Learned estimates of DFT results for real and hypothetical materials (not simulated directly):

La-Zr-Ir compound La2ZrIr3 [P2/m], (001) slab by ML-r2SCAN → vacuum work function 2.39 eV
tin gold oxide SnAu2O [Pnna], (103) slab by ML-r2SCAN+rVV10 → vacuum work function 4.80 eV